# Properties predicted by machine learning for known or invented materials (not first-principles results)

Formula & Space group & Case & Functional & Remark & Result \\
\hline
fluorine in copper at 500 K & - & - & ML-DFT (r2SCAN) & - & ΔG_seg (bulk → GB) -0.97 eV \\
CLaN2 & P-1 & - & ML-DFT (r2SCAN) & - & static dielectric constant 15.5 \\
crystalline Os3Zr gate on a-HfO2 & - & - & ML-DFT (r2SCAN) & a learned potential made the glass & unrelaxed work of adhesion 3.43 J/m^2 \\
lead metastannate/LaSc0.5Ga0.5O3, (001) orientation, at the in-plane lattice constant of Ba0.5Pb0.5TiO3 & - & - & an ML model of a dielectric-dependent hybrid with spin–orbit coupling & this method failed a lab check & E_c(LaGa0.5Sc0.5O3) - E_c(PbSnO3) 2.91 eV \\
Cu2O3Si6Te2W & P2_1 & (001) surface plane & ML-r2SCAN+U & - & VBM depth below vacuum 5.05 eV \\
LiN2O6Tl & C2/c & - & ML-DFT (r2SCAN) & without LO-TO splitting & top zone-centre optical mode 1419 cm-1 \\
a-Hf0.52La0.42Y0.06O1.76 & - & - & ML-DFT (r2SCAN) & a learned potential made the glass & ε(0) 21.8 \\
LaN2Tb & P2_1/c & - & ML-hybrid DFT (HSE06) & without LO-TO splitting & top zone-centre optical mode 548 cm-1 \\
Al5Ni6Pd4Sn10 & P-31m & - & ML-DFT (r2SCAN) & - & K_0 111 GPa \\
Ag3Li3Sn2 & R3m & (11-20) surface plane & ML-DFT (r2SCAN) & - & workfunction 4.11 eV \\
FrCsRb2Mg2Se4 & Imm2 & - & ML-r2SCAN+rVV10 & - & hole eff. mass 1.88 m₀ \\
CaInMgSn & Pmmm & - & ML-DFT (r2SCAN) & - & estimated energy gap 0.00 eV \\
AsNb3Te3 & P6_3/m & - & ML-DFT (r2SCAN) & - & estimated energy gap 0.00 eV \\
Fe3Ge8MgSe12 & P2_12_12_1 & at 300 K & ML-r2SCAN+rVV10 & - & isotopically pure κ_ph 1.86 W/(m·K) \\
NaO12ReSi2Sn2 & R-3 & - & ML-DFT (r2SCAN) & - & static dielectric constant 12.0 \\
InPb15Te16 & Im-3m & - & ML-revTPSS & - & heat of formation -0.38 eV per atom \\